At the ML-RPBE level, a (0001)-oriented KTl3Te4 surface (space group P-3m1) shows a ΔE_O (RPBE) of 1.7 eV.
According to ML-r2SCAN, a (01-11)-oriented Fe3Pd2Si surface (space group P-3m1) has a ΔE_HCOO* (r2SCAN) of -2.2 eV.
According to ML-RPBE, a (100)-oriented Ag2FeAlC surface (space group P4/mmm) has a ΔE_H (RPBE) of -0.1 eV.
At the ML-RPBE level, a (100)-oriented ZnSc2S4 surface (space group Pnma) shows a ΔE_N (RPBE) of 1.8 eV.
At the ML model of the study of adsorption in HSE06 (starting from r2SCAN's structures) level, the (110) surface of Ta8Ge (space group I4/mmm) shows an energy of adsorption of CO from the Heyd–Scuseria–Ernzerhof (HSE06) functional of -3.1 eV.
At the ML-BEEF-vdW, on RPBE's structures level, the (20-21) surface of Hg3Te2S (space group P3m1) shows a BEEF-vdW nitrogen adsorption energy E_ads of 2.2 eV.
According to an ML model of the study of adsorption in HSE06 (starting from r2SCAN's structures), a (121)-oriented SrAu4 surface (space group I4/m) has an E_ads(O) from HSE06 of 1.5 eV.
According to ML-RPBE, the (114) surface of TiGa2Si (space group I4/mmm) has a DFT-RPBE OH adsorption energy of -0.6 eV.
According to ML-r2SCAN, a (010)-oriented RhSc surface (space group Cmmm) has an energy of hydrogen adsorption with the regularized-restored SCAN (r²SCAN) functional of -0.9 eV.
At the ML-RPBE level, a (100)-oriented Ta3WB4 surface (space group Amm2) shows a DFT-RPBE OH adsorption energy of -1.4 eV.
At the ML model of the study of adsorption in HSE06 (starting from r2SCAN+rVV10's structures) level, a (010)-oriented Ga2AlSb3 surface (space group Pmn2_1) shows an E_ads(S) from HSE06 of 0.0 eV.
At the ML-RPBE level, a (010)-oriented CaPtSn surface (space group Pnma) shows a ΔE_O (RPBE) of -0.8 eV.
According to an ML model of the study of adsorption in HSE06 (starting from r2SCAN's structures), a (001)-oriented Th3NpO8 surface (space group P4/ncc) has an E_ads(H) from HSE06 of 0.2 eV.
According to ML-r2SCAN, the (001) surface of LiMgPbCr2VO8 (space group C2/m) has a ΔE_CO* (r2SCAN) of -0.8 eV.
According to ML-RPBE, a (311)-oriented spinel HgAl2Se4 surface has a ΔE_N (RPBE) of 1.4 eV.
According to ML-RPBE, a (11-20)-oriented LaCo2SiAs surface (space group R3m) has a ΔE_C (RPBE) of 2.2 eV.